Estimates, from a fitted model

Answer: the room-temperature ML-estimated stiffness coefficient C33 of In4Ba is 74 GPa.